These calculated values have been blurred a little, so none is exact

Within approximate HSE06, a nearest-neighbor pair of an oxygen atom at an interstitial site and substitutional silicon on the hafnium sublattice in monoclinic HfO2 is found to have a binding energy (positive if they attract) (Si_Hf(0) + O_i(+2) → Si_Hf–O_i(+2)) of 0.82 eV.